Output of a DFT surrogate

According to ML-r²SCAN, ordered Cd<sub>0.9375</sub>Zn<sub>0.0625</sub>S [Im-3m] has an ion-clamped dielectric constant (r²SCAN) of 7.95.
According to ML-r²SCAN, BaGa<sub>2</sub>Si<sub>2</sub>O<sub>8</sub> [C2/c] has a CBM effective mass of 0.48 m_e.
At the ML-r2SCAN with HSE06's shift level, a-Hf<sub>0.8</sub>Si<sub>0.12</sub>Sr<sub>0.08</sub>O<sub>x</sub>N<sub>y</sub> (N/(N+O) = 0.47) (remark: a learned potential made the glass; this method failed a lab check) shows a predicted Tauc bandgap E<sub>g</sub> of 3.44 eV.
According to ML-r²SCAN, Mn2TeSe3 [P3m1] has a bulk modulus K of 27.9 GPa.
According to an ML model of the study of adsorption in HSE06+D4 (starting from r2SCAN's structures), the (100) face of LiSi<sub>2</sub>S<sub>4</sub> [Fd-3m] has a hydrogen adsorption energy E<sub>ads</sub> at the HSE06-D4 level of -0.37 eV.
According to ML-HSE06, Ba<sub>3</sub>Hf<sub>2</sub>O<sub>7</sub> [I4/mmm] has an ε<sub>∞</sub> of 3.94.
According to ML-r²SCAN, Zr<sub>3</sub>Pd [Pm-3n] has a formation energy per atom of -0.30 eV per atom.
At the ML model of the study of a defect (r2SCAN, against HSE06's band edges) level, the point defect H<sub>i</sub> in Cd<sub>2</sub>GeAs<sub>4</sub> [Pnma] (remark: further charges may be stable) shows a defect formation energy (DFE) with E<sub>F</sub> at the center of the band gap, under defect-favoring growth conditions of 1.42 eV.
At the ML-r²SCAN level, K<sub>4</sub>TeO<sub>4</sub> [P-1] (remark: without LO-TO splitting) shows a highest-frequency Γ mode without LO–TO splitting of 694 cm⁻¹.
At the ML-HSE06 + SOC level, the junction between In<sub>0.5625</sub>Ga<sub>0.4375</sub>As<sub>0.1875</sub>P<sub>0.75</sub>Sb<sub>0.0625</sub> and In<sub>0.4375</sub>Al<sub>0.375</sub>Ga<sub>0.1875</sub>As<sub>0.75</sub>Sb<sub>0.25</sub> grown on GaAs<sub>0.75</sub>P<sub>0.25</sub>(001) (remark: this method failed a lab check) shows a valence-band edge of In<sub>0.5625</sub>Ga<sub>0.4375</sub>As<sub>0.1875</sub>P<sub>0.75</sub>Sb<sub>0.0625</sub> above that of In<sub>0.4375</sub>Al<sub>0.375</sub>Ga<sub>0.1875</sub>As<sub>0.75</sub>Sb<sub>0.25</sub> of -0.46 eV.
According to ML-r2SCAN with HSE06 band edges, a TaCr<sub>2</sub>/Ga<sub>2</sub>AsP(001) stack (remark: this method failed a lab check) has an n-SBH of 1.00 eV.
According to ML-r2SCAN with HSE06 band edges, Te vacancy in Na2Mo3Te4 [P-1] (remark: further charges may be stable) has an ε(0/+) − E<sub>v</sub> of 0.48 eV.
According to ML-r²SCAN, a-Ti<sub>0.35</sub>Si<sub>0.29</sub>Y<sub>0.26</sub>Sc<sub>0.1</sub>O<sub>1.82</sub> (remark: a learned potential made the glass) has an energy of formation (E<sub>form</sub>) of -3.27 eV per atom.
According to ML-r²SCAN, Fe6Mo6CN [Fd-3m] has a predicted band gap of 0.00 eV.
At the ML-r²SCAN level, a-Si<sub>0.6</sub>Al<sub>0.2</sub>Mg<sub>0.2</sub>O<sub>1.7</sub> (remark: a learned potential made the glass) shows a static k value of 5.67.
According to ML-HSE06, AcWN<sub>3</sub> [P4<sub>1</sub>] has a predicted band gap of 1.64 eV.
According to ML-HSE06 on a learned potential's paths, Na vacancy (V<sub>Na</sub>) diffusion in NaPtRhO<sub>4</sub> [Pnma] (ion charge: 2, path: the easiest) has a migration energy of 0.83 eV.
According to ML-r2SCAN+rVV10, osmium(0001)/lithium metasilicate (100) (lithium metasilicate structure) (remark: this method failed a lab check) has a reversible work per unit area to separate the interface into two free surfaces of 0.57 J m-2.
According to ML-r²SCAN, a dilute Rh solute in Cr [Im-3m] has an enthalpy of dissolution of the solute from its elemental form of 0.19 eV.
At the ML-r²SCAN level, Rh<sub>3</sub>Lu in contact with a-HfO<sub>2</sub> (remark: a learned potential made the glass; this method failed a lab check) shows an effective metal work function of 4.13 eV.
At the ML-r²SCAN level, RaPdF<sub>6</sub> [R-3m] shows a predicted band gap of 2.52 eV.
According to ML-r²SCAN, Rb<sub>3</sub>CdH<sub>5</sub> [I4/mcm] has a formation energy per atom of -0.24 eV per atom.
At the ML-r2SCAN+rVV10 with HSE06 band edges level, Fm-3m Pt(110) on P-3m1 CaMg2N2(0001) (remark: this method failed a lab check) shows an n-SBH of 2.36 eV.
At the ML-r2SCAN with HSE06 band edges level, O vacancy in NbO2Br [P4/n] (in the growth that favours it most) (remark: further charges may be stable) shows a ΔH<sub>f</sub> (E<sub>F</sub> = E<sub>VBM</sub> + E<sub>g</sub>/2) of -0.20 eV.